tetragonal Ga1 Ge1 Si5 in No. 123 / ML-r²SCAN / 33 component of the elastic stiffness tensor in Voigt notation: 142 GPa
hexagonal Au9 Ba10 Ni10 Pt6 in No. 191 / ML-r²SCAN / 33 component of the elastic stiffness tensor in Voigt notation: 114 GPa
orthorhombic B4 Mo2 V1 in No. 71 / ML-r²SCAN / 33 component of the elastic stiffness tensor in Voigt notation: 597 GPa
Ca3Si2TeC5 in P21 / ML-r²SCAN / 33 component of the elastic stiffness tensor in Voigt notation: 134 GPa
SiAs3 in R-3m / ML-r²SCAN / 33 component of the elastic stiffness tensor in Voigt notation: 33 GPa
rhombohedral Al2 S1 Te2 in No. 166 / ML-r2SCAN+rVV10 / 33 component of the elastic stiffness tensor in Voigt notation: 29 GPa
monoclinic Au1 Mo2 Rh2 in No. 12 / ML-r²SCAN / 33 component of the elastic stiffness tensor in Voigt notation: 380 GPa
tetragonal B2 Ga1 Re5 Zn2 in No. 127 / ML-r²SCAN / 33 component of the elastic stiffness tensor in Voigt notation: 445 GPa